To the reader: each result here is what a machine-learned model estimates the named functional would give, not a calculation or measurement. Some random noise has been added.

This section concerns In substituting for Ga and the V_As defect side by side in GaAs (F-43m), whose neutral complex binding energy in ML-estimated HSE06 is 1.41 eV.
For Sc at an interstitial site trapped at a vacancy left by a missing W atom in bulk 2H-WS2, ML-estimated HSE06 gives the pair binding strength (energy by which the neutral pair lies below its separate neutral constituents) as 4.1 eV.
With ML-estimated HSE06, the neutral complex binding energy for the O vacancy immediately neighbouring Be on the Ce sublattice in CeO2 (Fm-3m) is 3.2 eV.
What does ML-estimated HSE06 give for the neutral-pair binding energy of a pair of adjacent defects in monolayer WS2 comprising C occupying one S site and an empty S lattice site? 0.7 eV.
Note that the ML-estimated HSE06 neutral binding energy (referenced to the two isolated neutral defects, positive if pairing is favoured) for a pair of adjacent defects in GaAs comprising a single Ga vacancy and Ba occupying one Ga site is 1.8 eV.
This section concerns substitutional Pt on the Si site and a single Mn atom replacing N side by side in orthorhombic Si2N2O, whose binding energy (cost of moving the two defects far apart, all species neutral) in ML-estimated HSE06 is 5.15 eV.
The pairing energy (isolated neutral defects minus neutral pair, positive if bound) obtained with ML-estimated HSE06 for a defect pair in bulk 2H-WSe2 with the Nb-on-W substitution next to an interstitial O atom is 0.3 eV.
For a system consisting of a single C atom replacing O as a nearest neighbour of an interstitial Na atom in SnO2 (P42/mnm), the ML-estimated HSE06 pair binding strength (energy by which the neutral pair lies below its separate neutral constituents) is 1.3 eV.
Our ML-estimated HSE06 estimate of the defect-pair binding energy for the nearest-neighbour configuration of a single Hf atom replacing In and an interstitial vanadium atom in In2O3 (Ia-3) (remark: all defects neutral) is -0.6 eV.
Going by ML-estimated HSE06, the binding energy (neutral pair relative to its separate neutral parts, positive if bound) for a defect pair in hexagonal La2O3 with a single Sc interstitial next to substitutional Mg on the La site should be 5.43 eV.
